Surrogate-model predictions

crystal, method, remark, W_sep [J m⁻²]
Pbcn W2C(010) on P63/mcm Mn5Ge3(10-10), surrogate r2SCAN+rVV10, -, 3.7
cubic CdTe(110)/orthorhombic CsCuO(110) stack, surrogate r2SCAN+rVV10, -, 0.25
W(111) (Im-3m)/TiSi2(111) (Fddd) stack, surrogate r2SCAN+rVV10, -, 4.57
Fm-3m KCl(100) on I41/amd YVO4(110), surrogate r2SCAN+rVV10, -, 0.35
cubic BAs(111)B/tetragonal La2Pd2O5(100) stack, surrogate r2SCAN+rVV10, -, 1.84
tetragonal BaAu2O4(110)/orthorhombic Al4CO4(110) stack, surrogate r2SCAN+rVV10, -, 1.19
cubic YNi2(110)/cubic ScAl3(111) stack, surrogate r2SCAN+rVV10, -, 3.45
hexagonal TiSe(10-10)/cubic LaNi2(110) stack, surrogate r2SCAN+rVV10, -, 1.9
cubic TbHg(110)/orthorhombic Cu3Ge(100) stack, surrogate r2SCAN+rVV10, -, 2.29
P4/mmm FeNi(001) on Pnma IrGe(101), surrogate r2SCAN+rVV10, -, 3.79
orthorhombic Ir3Si4(100)/orthorhombic MoO3(100) stack, surrogate r2SCAN+rVV10, this method failed a lab check: work of separation, 1.96
cubic Fe(110)/cubic V3Si(100) stack, surrogate r2SCAN+rVV10, -, 4.85
cubic GdSb(100)/tetragonal Ti5Te4(110) stack, surrogate r2SCAN+rVV10, -, 0.96
cubic Ir(110)/orthorhombic PtO2(010) stack, surrogate r2SCAN+rVV10, this method failed a lab check: work of separation, 3.4
cubic HfC(100)/tetragonal NbRu(110) stack, surrogate r2SCAN+rVV10, -, 3.83
cubic Pd(111)/orthorhombic Sr2Si(010) stack, surrogate r2SCAN+rVV10, this method failed a lab check: work of separation, 3.17
cubic Ag(111)/hexagonal Zr2InN(0001) stack, surrogate r2SCAN+rVV10, -, 2.99
tetragonal ZrSiSe(001)/orthorhombic SrCO3(101) stack, surrogate r2SCAN+rVV10, this method failed a lab check: work of separation, 0.28
cubic Cr(110)/tetragonal CuGaSe2(101) stack, surrogate r2SCAN+rVV10, this method failed a lab check: work of separation, 2.05
cubic Nb3Al2C(100)/tetragonal IrO2(110) stack, surrogate r2SCAN+rVV10, -, 4.45
hexagonal LiO(10-10)/trigonal BaMg2As2(0001) stack, surrogate r2SCAN+rVV10, -, 0.8
hexagonal Nb3S4(11-20)/tetragonal Zr2Ni(101) stack, surrogate r2SCAN+rVV10, -, 2.25
P213 PdGa(110) on R-3m Al4C3(0001), surrogate r2SCAN+rVV10, this method failed a lab check: work of separation, 1.38
rhombohedral Ca2PI(0001)/cubic GaSb(110) stack, surrogate r2SCAN+rVV10, -, 0.18
cubic PrMg(110)/rhombohedral Ba2PCl(10-14) stack, surrogate r2SCAN+rVV10, this method failed a lab check: work of separation, 0.82
cubic Mo(110)/cubic LaCd(110) stack, surrogate r2SCAN+rVV10, -, 2.87
rhombohedral PtCoO2(01-12)/cubic Mo(110) stack, surrogate r2SCAN+rVV10, -, 4.01
rhombohedral PtCoO2(01-12)/orthorhombic FeAl6(100) stack, surrogate r2SCAN+rVV10, -, 2.89
Pm-3m TmIn3(111) on Fm-3m Pb(111), surrogate r2SCAN+rVV10, -, 1.18
cubic Fe3Al(100)/cubic LaMg(100) stack, surrogate r2SCAN+rVV10, -, 2.5
tetragonal Ti5Se4(110)/cubic Si(100) stack, surrogate r2SCAN+rVV10, this method failed a lab check: work of separation, 1.21
cubic TmAu(110)/rhombohedral AlF3(10-14) stack, surrogate r2SCAN+rVV10, this method failed a lab check: work of separation, 1.45